Surrogate-model predictions for materials that may not exist (not calculations):

La2CuAl7 (space group P4mm) by ML-DFT (r2SCAN) => estimated band gap 0.00 eV
Al–Sr–O–N glass (28 at.% Al, 20.2 at.% Sr, 31.1 at.% O and 20.7 at.% N) by ML-DFT (r2SCAN) (remark: a learned potential made the glass) => estimated gap with tail states 2.27 eV
TaV2 on c-BN(110) by ML-r2SCAN with HSE06 band edges (remark: this method failed a lab check) => electron barrier 3.15 eV
Si–Ta–O glass (17.4 at.% Si, 13.7 at.% Ta and 68.9 at.% O) by ML-hybrid DFT (HSE06) (remark: a learned potential made the glass) => estimated gap with tail states 5.14 eV